Properties predicted by machine learning for real and hypothetical materials (not first-principles results):

Calculations on V2Nb2Rh3 (C2/m) with ML-DFT-r2SCAN yield an interband part of Im ε(ω) at a photon energy of 2 eV of 34.6.

Calculations on LaNbRu (P4/nmm) with ML-DFT-r2SCAN yield an interband part of Im ε(ω) at a photon energy of 2 eV of 23.8.

Calculations on Ga2Cu3Si3AgSn3 (I4mm) with ML-DFT-r2SCAN yield an interband part of Im ε(ω) at a photon energy of 2 eV of 26.2.

With ML-DFT-r2SCAN, we obtain for Hf3Si5W3O5 (Amm2) an interband part of Im ε(ω) at a photon energy of 2 eV of 13.7.

With ML-DFT-r2SCAN, we obtain for LaY2Ni4In2 (C2/m) an interband part of Im ε(ω) at a photon energy of 2 eV of 17.2.

Calculations on ScMnGa4 (F-43m) with ML-DFT-r2SCAN yield an interband part of Im ε(ω) at a photon energy of 2 eV of 28.4.

With ML-DFT-r2SCAN, we obtain for Sc5Mg2NiPd2 (P4/mbm) an interband part of Im ε(ω) at a photon energy of 2 eV of 14.3.

With ML-DFT-r2SCAN, we obtain for VRh2Pt (P4/mmm) an interband part of Im ε(ω) at a photon energy of 2 eV of 52.0.

With ML-DFT-r2SCAN, we obtain for Zr6TiIn5 (P2/m) an interband part of Im ε(ω) at a photon energy of 2 eV of 19.1.

With ML-DFT-r2SCAN, we obtain for La2Co2Hf3 (C2/m) an interband part of Im ε(ω) at a photon energy of 2 eV of 24.2.

Calculations on La2Pr6InBi4Te3 (Pbam) with ML-r²SCAN+rVV10 yield an interband part of Im ε(ω) at a photon energy of 2 eV of 9.4.

Calculations on Ho3LuMg2Zn9Ga2 (P2/m) with ML-DFT-r2SCAN yield an interband part of Im ε(ω) at a photon energy of 2 eV of 23.7.